Estimates from a network trained on simulations for real and hypothetical materials (not simulated directly).

[ML-r2SCAN+rVV10] amorphous Ge37As24Sn26Se13 (remark: a learned potential made the glass): Young's modulus = 47.9 GPa
[ML-r2SCAN+rVV10] amorphous H-C-N-Zn (18 at.% C, 17 at.% N and 12 at.% Zn, balance H, 2.054 g/cc) (remark: a learned potential made the glass): Young's modulus = 99 GPa
[ML-r2SCAN+rVV10] amorphous SiAlON (39 at.% Si, 1.2 at.% Al, 19.7 at.% O and 40.1 at.% N) (remark: a learned potential made the glass): Young's modulus = 202 GPa
[ML-r2SCAN+rVV10] amorphous Ge-Si-Te-Se (22 at.% Si, 20 at.% Te and 20 at.% Se, balance Ge) (remark: a learned potential made the glass): Young's modulus = 40.4 GPa
[ML-r2SCAN+rVV10] amorphous silicon gallium oxide (Ga/(Si+Ga) = 0.26) (remark: a learned potential made the glass): Young's modulus = 63 GPa
[ML-r2SCAN+rVV10] amorphous In-La-Ga-O (cation ratio In:La:Ga = 61:30:9) (remark: a learned potential made the glass): Young's modulus = 93 GPa
[ML-r2SCAN+rVV10] amorphous titanium tungsten niobium lanthanum oxide (W/(Ti+W+Nb+La) = 0.25, Nb/(Ti+W+Nb+La) = 0.22, La/(Ti+W+Nb+La) = 0.11) (remark: a learned potential made the glass): Young's modulus = 71 GPa
[ML-r2SCAN+rVV10] amorphous As19Ag9S72 (remark: a learned potential made the glass): Young's modulus = 17.6 GPa
[ML-r2SCAN+rVV10] amorphous strontium silicon oxide (Sr0.88Si0.12O1.12) (remark: a learned potential made the glass): Young's modulus = 55 GPa
[ML-r2SCAN+rVV10] amorphous tantalum silicon oxide (Ta0.85Si0.15O2.425) (remark: a learned potential made the glass): Young's modulus = 87 GPa
[ML-r²SCAN] amorphous Pb-Co-Zr (24 at.% Co and 19 at.% Zr, balance Pb) (remark: a learned potential made the glass; the modulus is about 15% above a fully relaxed glass's): Young's modulus = 43.0 GPa
[ML-r²SCAN] amorphous Zr37B25W29Mo9 (remark: a learned potential made the glass; the modulus is about 15% above a fully relaxed glass's): Young's modulus = 156 GPa
[ML-r2SCAN+rVV10] amorphous GaGe2Se (remark: a learned potential made the glass): Young's modulus = 70 GPa
[ML-r2SCAN+rVV10] amorphous Si-P-B (44 at.% P and 10 at.% B, balance Si, 2.317 g/cc) (remark: a learned potential made the glass): Young's modulus = 101 GPa
[ML-r2SCAN+rVV10] amorphous Si0.767C0.233:H (10 at.% H, 2.501 g/cc) (remark: a learned potential made the glass): Young's modulus = 151 GPa
[ML-r2SCAN+rVV10] amorphous titanium aluminum oxide (Al/(Ti+Al) = 0.36) (remark: a learned potential made the glass): Young's modulus = 138 GPa
[ML-r2SCAN+rVV10] amorphous zirconium germanium tungsten oxide (Ge/(Zr+Ge+W) = 0.24, W/(Zr+Ge+W) = 0.14) (remark: a learned potential made the glass): Young's modulus = 95 GPa
[ML-r2SCAN+rVV10] amorphous Hf70Si11Ti10Ta9 oxide (remark: a learned potential made the glass): Young's modulus = 131 GPa
[ML-r2SCAN+rVV10] amorphous TeBON (23 at.% Te, 18.1 at.% B, 30.6 at.% O and 28.3 at.% N) (remark: a learned potential made the glass): Young's modulus = 49.9 GPa
[ML-r2SCAN+rVV10] amorphous Fe-H-N-B (26 at.% H, 16 at.% N and 5 at.% B, balance Fe, 1.971 g/cc) (remark: a learned potential made the glass): Young's modulus = 137 GPa
[ML-r2SCAN+rVV10] amorphous Ni-H (26 at.% H, balance Ni, 2.656 g/cc) (remark: a learned potential made the glass): Young's modulus = 203 GPa
[ML-r2SCAN+rVV10] amorphous Si41Al24Ge21B14 oxide (remark: a learned potential made the glass): Young's modulus = 61 GPa
[ML-r2SCAN+rVV10] amorphous B-Nb-Ti-H (31 at.% Nb, 24 at.% Ti and 13 at.% H, balance B, 2.402 g/cc) (remark: a learned potential made the glass): Young's modulus = 215 GPa
[ML-r2SCAN+rVV10] amorphous Zr-Si-Zn (16 at.% Si and 13 at.% Zn, balance Zr, 2.040 g/cc) (remark: a learned potential made the glass): Young's modulus = 94 GPa